Machine-learning estimates for known or invented materials (not simulated directly):

ML-r²SCAN+rVV10 with HSE06 band edges predicts that a Ba$_{4}$Sb$_{2}$O (001)/lead selenide (111) junction has a valence band offset (Ba$_{4}$Sb$_{2}$O relative to PbSe) of 0.3 eV. ML-r²SCAN+rVV10 with HSE06 band edges gives a zinc chloride (010)/barium hydride chloride (001) junction a valence band offset (ZnCl$_{2}$ relative to BaHCl) of -1.7 eV. ML-r²SCAN+rVV10 with HSE06 band edges predicts that a titanium trisulfide (001)/barium stannate (100) junction, coincidence cell 3 has a valence band offset (TiS$_{3}$ relative to BaSnO$_{3}$) of 0.4 eV. ML-r²SCAN+rVV10 with HSE06 band edges gives P-1 CaGe2O5(100) on Pmn21 Ag3PS4(010) a valence band offset (CaGe$_{2}$O$_{5}$ relative to Ag$_{3}$PS$_{4}$) of -2.6 eV. ML-r²SCAN+rVV10 with HSE06 band edges predicts that an yttrium platinum antimonide (110)/hafnium trisulfide (001) junction has a valence band offset (YPtSb relative to HfS$_{3}$) of 1.8 eV. ML-r²SCAN+rVV10 with HSE06 band edges predicts that a zinc aluminate (100)/copper niobium sulfide (110) junction has a valence band offset (ZnAl$_{2}$O$_{4}$ relative to Cu$_{3}$NbS$_{4}$) of -2.5 eV. ML-r²SCAN+rVV10 with HSE06 band edges gives a barium sulfide (100)/manganese phosphorus trisulfide (001) junction a valence band offset (BaS relative to MnPS$_{3}$) of 1.7 eV. ML-r²SCAN+rVV10 with HSE06 band edges predicts that a silicon carbide (110) [F$\bar{4}$3m]/molybdenum trioxide (100) junction has a valence band offset (SiC relative to MoO$_{3}$) of 1.8 eV.